Rough figures, taken from calculations and perturbed at random.

For a system consisting of migration of the Sc_Ge–V_Ge pair in rutile germanium(IV) oxide (P4_2/mnm, No. 136, q = -5) (remark: The guest and the vacancy have formal charges of one sign, so they may repel, and be kept together only by the definition), the approximate HSE06 migration barrier E_m in the [0 0 1] direction is 2.37 eV.
Question: For Mn_i migration in hexagonal lanthanum sesquioxide (P-3m1, No. 164, q = +3, unpaired electrons: 4) (remark: The lowest form's or the saddle's largest moves, in the smaller cell and then in HSE06, add up to over 0.8 Å, so HSE06's value is less sure), what is the migration barrier within the (0 0 1) plane in approximate HSE06? Answer: about 0.92 eV.
The value we adopt for the approximate HSE06 migration barrier E_m in the [0 0 1] direction of In migration by the interstitial mechanism in HfSiO4 (I41/amd, zircon-type, charge +3) is 0.36 eV.
Approximate r2SCAN | Li_i migration in cuprite red copper oxide (Pn-3m, No. 224, q = +1) | ΔE_m for 3D migration | 0.2 eV
The approximate r2SCAN data give the ΔE_m for 3D migration for migration of the N_O–V_O pair in rutile titanium(IV) oxide (P4_2/mnm, No. 136, q = +1) (remark: The test that the top is a first-order saddle didn't settle) as 0.86 eV.
For Ga_i migration in anatase titanium(IV) oxide (I4_1/amd, No. 141, q = +3), the ΔE_m for 3D migration expected from approximate r2SCAN is 0.77 eV.
For Be migration by the interstitial mechanism in GeO2 (P42/mnm, rutile, charge +2), the migration barrier E_m in the [0 0 1] direction at the approximate HSE06 level of theory is about 0.9 eV.
For the ΔE_m for 3D migration of N migration by the interstitial mechanism in HfSiO4 (I41/amd, zircon-type, charge +3), approximate HSE06 yields 2.6 eV.
Going by approximate r2SCAN, the migration barrier E_m in the [0 0 1] direction for Ta migration by the vacancy mechanism in HfO2 (Pca21, polar orthorhombic, on Hf's site, paired with a vacancy of Hf, charge -3) should be about 2.83 eV.
For reference, the approximate r2SCAN ΔE_m for 3D migration for migration of the In_Al–V_Al pair in zinc-blende aluminium arsenide (F-43m, No. 216, q = -3) is 1.88 eV.
The ΔE_m for 3D migration for Si_i migration in zinc-blende gallium monophosphide (F-43m, No. 216, q = 0), according to approximate r2SCAN, is 1.58 eV.
Within approximate HSE06, the ΔE_m for 3D migration for La_i migration in zinc-blende cadmium(II) telluride (F-43m, No. 216, q = +3) (remark: The lowest form's or the saddle's largest moves, in the smaller cell and then in HSE06, add up to over 0.8 Å, so HSE06's value is less sure) comes to about 1.2 eV.
As for K migration by the interstitial mechanism in HfO2 (P21/c, monoclinic, charge +1), the migration barrier E_m in the [0 1 0] direction with approximate r2SCAN comes out at 2.08 eV.
Estimated migration barrier E_m in the [1 0 0] direction for Na migration by the interstitial mechanism in HfZrO4 (Pc, ordered ferroelectric, charge +1) (approximate r2SCAN): about 1.93 eV.
